Machine-learning estimates, not calculations

{"compound": "wurtzite GaN", "space_group": "P63mc", "system": "Ge on Ga's site next to Mn on Ga's site", "method": "ML-HSE06", "remark": "shallow levels aren't counted", "ε(+2/+1) referenced to the valence band edge [eV]": 0.41}
{"compound": "monoclinic ZrO2", "system": "Ga_Zr-Se_O pair", "method": "surrogate HSE06", "fixed-charge binding energy for Ga_Zr(-1) + Se_O(+2) → Ga_Zr–Se_O(+1) [eV]": 1.79}
{"compound": "diamond", "system": "diffusing Ag interstitials [+1]", "method": "ML-HSE06", "migration energy [eV]": 2.42}
{"compound": "monoclinic HfO2", "system": "nearest-neighbor pair of a Li atom at an interstitial site and W on the Hf site", "method": "ML-estimated HSE06", "remark": "shallow levels aren't counted", "CBM-referenced depth of ε(+2/+1) [eV]": 2.42}